Read every value below as a machine-learned estimate of what the stated method would give, not as a calculation or measurement. Some random noise has been added.

Entry for Au at a site normally held by Si and Mn occupying one Ge site in adjacent positions in the SiGe lattice: surrogate HSE06 pair binding strength (energy by which the neutral pair lies below its separate neutral constituents) = 0.8 eV.
At the surrogate HSE06 level, the total binding energy (energy released on assembling the neutral cluster from isolated neutral defects) for a monovacancy with two Be and two Sb substituted in its first shell in germanium is about 4.6 eV.
When a single Cr interstitial adjacent to a single Al interstitial in Si (remark: all defects neutral) is treated with surrogate HSE06, the pairwise binding energy is about 1.2 eV.
This section concerns one Al atom in an interstitial position held at a complex of one vacancy and three Bi on adjoining lattice sites in Ge, whose interstitial trapping energy (energy before capture minus energy after, neutral charge states throughout) in surrogate HSE06 is about 2.87 eV.
For the defect-defect binding energy of an empty Si lattice site immediately neighbouring a single Br atom replacing Si in SiGe (remark: all defects neutral), surrogate HSE06 yields 2.40 eV.
Surrogate HSE06 puts the binding energy (separated minus paired, all defects neutral) for one Fe atom in place of a host Si atom and substitutional Hf on the Si site side by side in SiGe, ordered as zinc blende (the real alloy is random) at 0.5 eV.
In the surrogate HSE06 description of the nearest-neighbour pair of Sb on a host lattice site and one Mo atom in an interstitial position in Si, the pair binding strength (energy by which the neutral pair lies below its separate neutral constituents) is 0.4 eV.
With surrogate HSE06, the pairwise binding energy for N at an interstitial site adjacent to an extra Cl atom between lattice sites in Ge (Fd-3m) (remark: all defects neutral) is about 0.9 eV.
Turning to the complex formed when an interstitial Hf atom joins a dopant-vacancy complex of composition BeV in silicon, the surrogate HSE06 interstitial binding energy (relative to the existing neutral cluster and a distant neutral interstitial, positive if bound) amounts to 4.3 eV.
What does surrogate HSE06 give for the pair dissociation energy (energy needed to split the neutral pair into isolated neutral defects) of a single Se atom replacing Ge as a nearest neighbour of La on the Si sublattice in SiGe? 3.16 eV.
For the defect binding energy (pair and separate parts all uncharged, positive means bound) of silicon containing one Ta atom in place of a host Si atom and one Sr atom in place of a host Si atom as nearest neighbours, surrogate HSE06 yields about 3.5 eV.
For the pairwise binding energy of the nearest-neighbour pair of substitutional B on the Ge site and substitutional vanadium in germanium (remark: all defects neutral), surrogate HSE06 yields 1.13 eV.
We report the surrogate HSE06 association energy (energy released on pairing, with all species neutral) for Ge containing Ta on a host lattice site and Al substituting for Ge as nearest neighbours as 0.6 eV.
The short answer is that the surrogate HSE06 defect binding energy (pair and separate parts all uncharged, positive means bound) for a defect pair in silicon with one W atom in place of a host Si atom next to Zr occupying one Si site is about 2.2 eV.
For the nearest-neighbour configuration of Li substituting for Si and a vacancy left by a missing Ge atom in SiGe, ordered as zinc blende (the real alloy is random), the pair binding energy (energy of the isolated neutral defects minus that of the neutral pair) at the surrogate HSE06 level of theory is 2.08 eV.
For reference, the surrogate HSE06 interstitial trapping energy (energy before capture minus energy after, neutral charge states throughout) for the N4V complex in silicon with a single Co interstitial attached is 0.8 eV.
In this work, the pair binding strength (energy by which the neutral pair lies below its separate neutral constituents) for a substitutional Zr atom directly beside an interstitial N atom in silicon at the surrogate HSE06 level is 2.3 eV.
For the pair binding energy (energy of the isolated neutral defects minus that of the neutral pair) of Re at a site normally held by Si in the first coordination shell of an interstitial C atom in Si (Fd-3m), surrogate HSE06 yields about 2.0 eV.
